Learned estimates of DFT results:

GaTi2TaO8 (P2/c, No. 13), (11-1) facet, from the bulk band edges
functional: ML-HSE06
ionization potential: 8.68 eV

Fm-3m Pt(100) on Pn-3m SiC2N4(100)
functional: ML-r²SCAN+rVV10 with HSE06 band edges
remark: this method failed a lab check
electron barrier: 3.71 eV

SrTi2Os2 (I4/mmm, No. 139)
functional: ML-r2SCAN
plasma frequency: 3.29 eV

MgBe7O8 (Cmc2_1, No. 36), temperature: 300
functional: ML-r2SCAN
mean lattice thermal conductivity with one isotope of each element at 300 K by the Boltzmann equation in r2SCAN: 55 W/(m K)

amorphous B66Y31Si3 oxynitride with 18% N
functional: ML-r²SCAN+rVV10
remark: a learned potential made the glass
density: 3.40 g/cm³

ordered Sc0.25Al0.75GeN2 (Pmn2_1, No. 31)
functional: ML-r²SCAN and HSE06
static dielectric constant: 10.0

Tl3VSe2S2 (Fmm2, No. 42)
functional: ML-r²SCAN+rVV10
estimated band gap: 1.46 eV

Ti(0001) on ZrC(110) (rock salt structure)
functional: ML-r²SCAN+rVV10
remark: this method failed a lab check
work of separation: 5.29 J/m²

ZnCeN2 (R-3m)
functional: ML-HSE06
estimated band gap: 2.36 eV

LiBiTe2O8 (C2/c, No. 15), (100) facet, from the bulk band edges
functional: ML-r2SCAN
ionization potential: 6.32 eV

CdY2F8 (C2/m, No. 12)
functional: ML-r2SCAN
electronic permittivity by r2SCAN: 2.45

CuAuInZnTe4 (I-4, No. 82)
functional: ML-HSE06
estimated band gap: 0.00 eV

KMgF3 (100) [Pm-3m] with a ScPd3 (100) [Pm-3m] overlayer
functional: ML-r²SCAN+rVV10
remark: this method failed a lab check
work of separation: 0.92 J/m²

RbNaCeF6 (P-31c, No. 163)
functional: ML-r2SCAN
hole mass: 27.7 m_e

Nb, dilute limit of Y doping
functional: ML-r2SCAN
heat of solution from its element: 1.49 eV

Y6Hf2Sn4Pd5Au (R3m, No. 160)
functional: ML-PBEsol
resistivity at 300 K: 82 μΩ cm